These calculated values have been blurred a little, so none is exact.

The work of separation (WoS) that approximate r²SCAN+rVV10 assigns to R-3m BaTiF6(01-12) on R-3c AlF3(01-12) is about 1.51 J/m².
For a system consisting of Mo₀.₅W₀.₅S₂/ZrSeS bilayer (remark: this method failed a lab check: barrier for holes), the approximate r²SCAN+rVV10 with HSE06 band edges valence-band offset (bottom layer minus the top layer) is -0.39 eV.
Within the approximate HSE06 hybrid DFT approximation, the Em (3D) for interstitial Zn (Znᵢ) diffusion in zinc-blende boron arsenide (F4̄3m, q=+2) takes the value about 1.62 eV.
Approximate r²SCAN with HSE06 band edges electron Schottky barrier for an AuGa₂/Si(110) Schottky contact (remark: this method failed its lab check): 0.8 eV.
For the Si₀.₅Ge₀.₅/Si(110) heterointerface (remark: the alloy is an ordered stand-in), the approximate r2SCAN meta-GGA valence-band offset (Si₀.₅Ge₀.₅ minus Si) is about 0.39 eV.
The approximate HSE06 hybrid DFT number for the trap level Et − Ev (0/1-) of N on O's site next to Sr on Hf's site in HfZrO4 (Pc, an ordered alloy) is 2.36 eV.
Applied to interstitial As (Asᵢ) diffusion in polar orthorhombic hafnium dioxide (Pca2₁, q=-1), approximate r2SCAN meta-GGA gives the Em in the (0 1 0) plane (upper bound) as 1.42 eV.
According to approximate LDA (VASP, on a learned potential's structure), the mean segregation energy ΔE_seg per point defect for a Σ5(210) grain boundary in Cu with a vacancy at the loose site in a 2-fold supercell equals 0.20 eV.
For Zn on Al's site next to interstitial H in α-Al2O3 (R-3c), approximate HSE06 hybrid DFT gives the binding energy (Zn_Al¹⁺ + Hᵢ¹⁺ -> (Zn_Al-Hᵢ)²⁺, positive = bound) as about 0.18 eV.
Question: For Pm-3m NiAl(110) on Pnma GeS(100) (remark: this method failed a lab check: work of separation), what is the work of separation (WoS) in approximate r²SCAN+rVV10? Answer: 0.4 J/m².
This section concerns B incorporated on the Al sublattice complexed with Ca incorporated on the Al sublattice in wurtzite aluminum nitride (P6₃mc), whose trap depth Ec − Et (1+/0) in approximate HSE06 hybrid DFT is 5.31 eV.
At the approximate r2SCAN meta-GGA level, the Em (3D) for interstitial Ru (Ruᵢ) diffusion in zinc-blende ZnSe (F4̄3m, q=0, unpaired electrons: 2) is about 0.6 eV.
For Cl incorporated on the Se sublattice complexed with H at an interstitial site in zinc-blende ZnSe, the metastable trap level Et − Ev (1+/0) expected from approximate r2SCAN meta-GGA is about -0.2 eV.
The approximate HSE06 hybrid DFT number for the segregation energy from bulk GaN of Mg substituting for Ga or In at the In₀.₂₅Ga₀.₇₅N/GaN(0001) interface (2.85×10¹⁴ cm⁻²) is about -0.06 eV.
For reference, the approximate HSE06 hybrid DFT binding energy (neutral defects, positive = bound) for Cl incorporated on the Te sublattice complexed with a Zn vacancy in zinc telluride (ZnTe) (F4̄3m) is about 2.23 eV.
With the approximate r2SCAN meta-GGA functional, the segregation energy from bulk GaAs for Se in place of As or P at the interface of In0.5Ga0.5P on GaAs(001) (0.78×10¹⁴ per cm²) works out to -0.12 eV.
Within the approximate r²SCAN+rVV10 with HSE06 band edges approximation, the valence-band offset (film minus the substrate) for P42/mmc PtS(101) on P21/m HfS3(001) takes the value 1.40 eV.
